ML-r²SCAN+rVV10 predicts that amorphous Ta92Ir8 oxide (remark: a learned potential made the glass) has a Young's modulus E of 92 GPa. ML-r²SCAN+rVV10 predicts that a-La0.85Y0.1Nb0.05O1.55 (remark: a learned potential made the glass) has a Young's modulus E of 80 GPa. ML-r²SCAN+rVV10 gives a-Zr0.5Al0.44Ta0.06O1.81 (remark: a learned potential made the glass) a Young's modulus E of 143 GPa. ML-r²SCAN+rVV10 predicts that a-Nb0.29Ge0.12Si0.42P0.17 (remark: a learned potential made the glass) has a Young's modulus E of 133 GPa. ML-r²SCAN+rVV10 predicts that a-Y0.55Hf0.27Zr0.18O1.72 (remark: a learned potential made the glass) has a Young's modulus E of 127 GPa. ML-r²SCAN+rVV10 predicts that a-Sb0.12Te0.46Se0.42 (remark: a learned potential made the glass) has a Young's modulus E of 18 GPa. ML-r²SCAN+rVV10 gives a-Al0.59Cr0.22H0.19 (mass density 2.322 g cm⁻³) (remark: a learned potential made the glass) a Young's modulus E of 122 GPa. ML-r²SCAN predicts that Co0.76Ti0.24 metallic glass (remark: a learned potential made the glass; the modulus is about 15% above a fully relaxed glass's) has a Young's modulus E of 149 GPa. ML-r²SCAN predicts that Fe0.55Hf0.17P0.28 metallic glass (remark: a learned potential made the glass; the modulus is about 15% above a fully relaxed glass's) has a Young's modulus E of 146 GPa. ML-r²SCAN+rVV10 predicts that amorphous silicon boron oxynitride (B/(Si+B) = 0.06, N/(N+O) = 0.47) (remark: a learned potential made the glass) has a Young's modulus E of 149 GPa. ML-r²SCAN+rVV10 gives amorphous zirconium strontium scandium oxynitride (Sr/(Zr+Sr+Sc) = 0.26, Sc/(Zr+Sr+Sc) = 0.04, N/(N+O) = 0.2) (remark: a learned potential made the glass) a Young's modulus E of 107 GPa. ML-r²SCAN+rVV10 predicts that amorphous Ga31Se69 (remark: a learned potential made the glass) has a Young's modulus E of 26 GPa. ML-r²SCAN predicts that Co0.34Pb0.27Fe0.14B0.25 metallic glass (remark: a learned potential made the glass; the modulus is about 15% above a fully relaxed glass's) has a Young's modulus E of 69 GPa. ML-r²SCAN+rVV10 predicts that a-Ge0.37Si0.35Al0.28O1.86 (remark: a learned potential made the glass) has a Young's modulus E of 66 GPa. ML-r²SCAN+rVV10 gives a-Zr0.76Nb0.24O2.12 (remark: a learned potential made the glass) a Young's modulus E of 126 GPa. ML-r²SCAN+rVV10 predicts that a-Si0.64Zn0.18B0.18O1.73 (remark: a learned potential made the glass) has a Young's modulus E of 53 GPa. ML-r²SCAN+rVV10 predicts that a-Hf0.57Si0.26Zr0.17O2 (remark: a learned potential made the glass) has a Young's modulus E of 120 GPa. ML-r²SCAN+rVV10 predicts that a-Si0.79Y0.13B0.08O1.9 (remark: a learned potential made the glass) has a Young's modulus E of 64 GPa. ML-r²SCAN+rVV10 predicts that a-Sn0.27Te0.55S0.18 (remark: a learned potential made the glass) has a Young's modulus E of 23 GPa. ML-r²SCAN+rVV10 predicts that a-Bi0.51Ta0.38Ge0.11O1.94 (remark: a learned potential made the glass) has a Young's modulus E of 64 GPa. ML-r²SCAN+rVV10 gives a-Si0.4Ta0.34B0.21P0.05O2.09 (remark: a learned potential made the glass) a Young's modulus E of 63 GPa. ML-r²SCAN+rVV10 predicts that amorphous Sn46In37Ga17 oxide (remark: a learned potential made the glass) has a Young's modulus E of 120 GPa. ML-r²SCAN+rVV10 predicts that amorphous Zn85S15 oxide (remark: a learned potential made the glass) has a Young's modulus E of 80 GPa. ML-r²SCAN+rVV10 predicts that a-Sn0.38Sb0.3Se0.32 (remark: a learned potential made the glass) has a Young's modulus E of 31 GPa.